Estimates, from a fitted model

For each compound: ML-estimated lattice parameter a [Å]; ML-estimated hardness [GPa]; ML-estimated characteristic Debye temperature [K]; ML-estimated thermal conductivity [W/(m K)]
tetragonal SrCr$_2$Te$_2$ (I4/mmm) is 4.339 1.83 200 1.66
Sn4Ir9Pr (I4/mcm) is 7.60 7.9 250 6.2
cubic TmIrBi$_2$O$_6$ (Fm-3m) is 8.95 5.9 280 1.53
tetragonal TmIr$_{10}$V$_2$ (I4/mmm) is 5.768 6.0 370 25.3
cubic Si$_7$Ni$_{16}$Pd$_6$ (Fm-3m) is 5.360 5.3 410 13.1
Au13OsO6 (Fm-3c) is 8.82 1.84 120 1.86
cubic Ba$_{0.5}$I$_{0.5}$SiPt (P2$_1$3) is 6.81 4.56 220 6.4
HgMo6N14 (Pn-3) is 8.74 10.0 400 9.3
CeGeAu2 (Fm-3m) is 5.824 2.64 160 9.7
tetragonal Tb$_2$Dy$_2$S (P4$_2$/mnm) is 5.674 1.80 210 4.97
cubic Ba$_2$CoOsO$_6$ (Fm-3m) is 7.97 8.9 320 2.18
hexagonal In$_2$Cu$_7$ (P-62m) is 6.068 3.87 280 109
Na6PO5Cl (F-43m) is 9.22 2.04 420 1.98
RbNa2H3S3O12 (P213) is 8.37 1.57 350 1.20
Zn3Tm10Fe (P6_3/mmc) is 8.51 2.22 200 1.87
hexagonal LuCr$_6$Pb$_6$ (P6/mmm) is 6.32 2.59 230 2.62
cubic Hf$_{0.43}$Ta$_{0.57}$ (Im-3m) is 3.766 2.72 170 16.1
hexagonal CaTe$_5$ (P6/mmm) is 6.180 0.87 150 10.3
hexagonal Al$_{0.6}$Mn$_{0.4}$N (P6$_3$mc) is 3.764 12.1 670 18.2
cubic TcBi$_3$Se$_8$ (P2$_1$3) is 6.36 1.27 160 0.80
tetragonal YHBr (P4/nmm) is 3.850 2.49 260 2.34
hexagonal TbPbPd (P-62m) is 7.57 3.07 210 11.7
cubic Li$_{0.2}$Ni$_{0.8}$O (Fm-3m) is 4.579 6.4 590 14.3
cubic MnCoCuSi (F-43m) is 5.920 6.3 430 18.0
hexagonal CaAl$_9$B (P6$_3$/mmc) is 8.41 4.49 460 29.1
cubic Y$_2$FeSe$_4$ (Fd-3m) is 11.61 2.68 230 1.86
cubic Rb$_8$Al$_5$H$_{15}$ (Fd-3) is 9.90 1.33 220 1.67
tetragonal NiTe$_{0.7}$S$_{0.3}$ (P4/nmm) is 4.188 2.58 250 13.8
Sr7Si12Pt12 (R-3m) is 4.470 7.2 260 20.0
tetragonal Sm$_2$Ni$_{0.965}$Au$_{0.965}$Cd (P4/mbm) is 8.05 3.89 220 13.4
tetragonal TbMg$_4$Ge$_3$ (P4/mmm) is 5.296 4.30 390 6.3
tetragonal Ge$_2$C (I4/mmm) is 3.732 14.4 520 59